{"formula": "amorphous Ge64Y24Ti8Ta4 oxide", "xc": "ML-HSE06", "remark": "a learned potential made the glass", "estimated Eg including tail states [eV]": 4.73}
{"formula": "glassy Al28.1Zr6.4Nb3O62.5", "xc": "ML-r²SCAN", "remark": "a learned potential made the glass", "dielectric constant κ (static)": 12.2}
{"formula": "Tl3ThCl7", "sg": "Cm", "xc": "ML-r2SCAN+rVV10", "conduction-band effective mass [mₑ]": 3.7}
{"formula": "InxGa1−xP (x = 0.5)/InxAl1−xAs (x = 0.25) on a (001) In0.0625Al0.9375P substrate", "xc": "ML-HSE06 + SOC", "remark": "this method failed a lab check", "band offset CBM(In0.25Al0.75As) − CBM(In0.5Ga0.5P) [eV]": -0.30}